Estimates from a network trained on simulations for real and hypothetical materials.

| formula | method | remark | electron barrier [eV] |
|---|---|---|---|
| Pm3̄m HoTl(110)/Fd3̄m carbon(111) interface | ML-r²SCAN+rVV10 with HSE06 band edges | this method failed a lab check; 4f levels left out | 4.3 |
| Pm3̄n tungsten(100)/C2/c Y₂MoO₆(110) interface | ML-r²SCAN+rVV10 with HSE06 band edges | this method failed a lab check | 0.4 |
| Pm3̄n V₃Sn(110)/P4̄m2 Ga₂AsP(100) [zincblende (110)] interface | ML-r²SCAN+rVV10 with HSE06 band edges | this method failed a lab check | 1.0 |
| P6₃/mmc cobalt(0001)/R3̄m RbErS₂(0001) interface | ML-r²SCAN+rVV10 with HSE06 band edges | this method failed a lab check; 4f levels left out | 3.0 |
| I4/mcm Ta₂Ni(110)/P6₃/mmc gallium(II) sulfide (0001) interface | ML-r²SCAN+rVV10 with HSE06 band edges | this method failed a lab check | 1.2 |
| P2₁/m Ta₂Se₃(101̄)/P4/nmm Bi₂OS₂(001) interface | ML-r²SCAN+rVV10 with HSE06 band edges | this method failed a lab check | -0.1 |
| Pa3̄ palladium diantimonide (110)/F4̄3m indium arsenide (111)A interface | ML-r²SCAN+rVV10 with HSE06 band edges | this method failed a lab check | -0.1 |
| P4̄2₁c tetrapalladium sulfide (100)/F4̄3m aluminum antimonide (110) interface | ML-r²SCAN+rVV10 with HSE06 band edges | this method failed a lab check | 1.0 |
| I4/mmm TiAl3(112) on P-3m1 Nd2O2S(0001) | ML-r²SCAN+rVV10 with HSE06 band edges | this method failed a lab check; 4f levels left out | 0.8 |
| Im-3m W(100) on I4/mmm Ba4Sb2O(001) | ML-r²SCAN+rVV10 with HSE06 band edges | this method failed a lab check | -0.1 |
| Fm-3m Co2FeSi(110) on Pa-3 PtAs2(110) | ML-r²SCAN+rVV10 with HSE06 band edges | this method failed a lab check | 0.2 |
| Fddd titanium digermanide (010)/P4/ncc tristrontium silicate (101) interface | ML-r²SCAN+rVV10 with HSE06 band edges | this method failed a lab check | 2.3 |
| Fm3̄m gold(111)/Fm3̄m ceria(110) interface | ML-r²SCAN+rVV10 with HSE06 band edges | this method failed a lab check | 1.2 |
| P4/nmm ZrSiSe(001) on P-43m Cu3VSe4(100) | ML-r²SCAN+rVV10 with HSE06 band edges | this method failed a lab check | 1.2 |
| Pm-3m CuAu3(110) on R3m RbIO3(11-20) | ML-r²SCAN+rVV10 with HSE06 band edges | this method failed a lab check | 0.8 |
| I4/mcm diiron boride (001)/Fd3̄m carbon(100) interface, coincidence cell 2 | ML-r²SCAN+rVV10 with HSE06 band edges | this method failed a lab check | 4.2 |